Surrogate-model predictions

ZrSi(111) (Cmcm) deposited on TaS$_{3}$(10$\bar{2}$) (P2$_{1}$/m) by ML-predicted r2SCAN+rVV10 → work of separation (WoS) 1.13 J/m2